* TiO$_2$(110) (rutile structure) with a Zn(0001) overlayer: ML-r²SCAN+rVV10 with HSE06 band edges n-type SBH 0.50 eV
* CsPtIr2 (C2/c), (31-1) surface: ML-r²SCAN+rVV10 E$_{vac}$ − E$_F$ 2.96 eV